| crystal | symmetry | system | method | remark | result |
|---|---|---|---|---|---|
| a-Ge₀.₀₈Si₀.₀₈Te₀.₈₄ | - | - | ML-r2SCAN+D3 | a learned potential made the glass | formation energy 0.08 eV/atom |
| cubic CdS(110) with a tetragonal GeO₂(110) overlayer | - | - | ML-r2SCAN+rVV10 | this method failed a lab check | work of separation 0.62 J/m² |
| orthorhombic La₂Pt₃Zn₂(0 1 0) slab | Cmcm | - | ML-RPBE | - | adsorption energy of Cl by RPBE -1.89 eV |
| tetragonal BaH(OH) | P4/nmm | - | ML-r²SCAN | - | electronic permittivity by r2SCAN 3.38 |
| tetragonal Sc₂TeS₂ | I4₁md | - | ML-HSE06 | - | predicted band gap 1.62 eV |
| MgNiO2 | P4/mmm | (110) surface | ML-r2SCAN+U+rVV10 | - | ionization energy 5.11 eV |
| orthorhombic Ti₇Sn₃O₂₀ | Cmmm | - | ML-r²SCAN | - | electronic permittivity 5.90 |
| rhombohedral TlGdSe₂ | R3̄m | - | ML-r2SCAN+rVV10 and PBEsol | - | electronic permittivity 8.8 |
| CaZnV4F10 | I4/m | - | ML-r2SCAN+U | without LO-TO splitting | highest zone-center phonon frequency 463 cm-1 |
| TlHoS2 | R-3m | - | ML-HSE06 | - | electronic permittivity 6.44 |
| MgZnO₂ on a single-layer MoS₂ substrate | - | - | ML-r2SCAN with hybrid band edges | a learned potential made the glass; this method failed a lab check | electron barrier 1.67 eV |
| amorphous silicon yttrium oxynitride (Y/(Si+Y) = 0.1, N/(N+O) = 0.32) | - | - | ML-HSE06 | a learned potential made the glass | predicted gap with tail states 4.57 eV |